gallium(III) oxide (Ga2O3) (C2/m), neutral point defect V_O, at the O-rich extreme / ML-r2SCAN / unrelaxed formation energy 5.1 eV
Ga-Mo-Pt-W compound GaMo2Pt2W (Cmmm) / ML-r2SCAN / resistivity times mean free path along best axis 9 ×10⁻¹⁶ Ω m²
Cu2NiMnV2(BO3)4 (P2) / ML-r2SCAN / lead of parallel spins over the best other order -14 meV per magnetic atom
Ti6As2O (C2/m) / ML-r2SCAN / interband ε2 (1.5 eV) 27